1. HfIr3 in contact with BeTe(110): ML-DFT-r2SCAN interface energy 0.94 J/m²
2. Ru2Si on InGaP2(001): ML-DFT-r2SCAN interface energy 0.64 J/m²
3. IrGe on GaP(001): ML-DFT-r2SCAN interface energy 0.95 J/m²
4. LaSi in contact with BAs(001): ML-DFT-r2SCAN interface energy -0.38 J/m²
5. TiPt8 in contact with Ga2AsSb(110): ML-DFT-r2SCAN interface energy -0.12 J/m²
6. TaSi2 in contact with 3C-SiC(110): ML-DFT-r2SCAN interface energy 2.87 J/m²
7. V3Pt in contact with Si(001): ML-DFT-r2SCAN interface energy 0.73 J/m²
8. Ca3Au in contact with AlGaN2(000-1): ML-DFT-r2SCAN interface energy 0.72 J/m²
9. Sc3Si5 in contact with CdZnTe2(110): ML-DFT-r2SCAN interface energy 0.25 J/m²
10. YIn in contact with In2AsP(001): ML-DFT-r2SCAN interface energy -0.96 J/m²
11. VNi2 in contact with AlSb(001): ML-DFT-r2SCAN interface energy 0.68 J/m²
12. TiIr in contact with Si(001), with Ag segregation: ML-DFT-r2SCAN interface energy 0.74 J/m²
13. LaCu2 on 4H-SiC(0001): ML-DFT-r2SCAN interface energy 1.25 J/m²
14. Rh2Sb on AlGaN2(000-1): ML-DFT-r2SCAN interface energy 2.14 J/m²
15. WSi2 in contact with GaP(110): ML-DFT-r2SCAN interface energy 1.85 J/m²
16. WNi4 on diamond(111): ML-DFT-r2SCAN interface energy 3.32 J/m²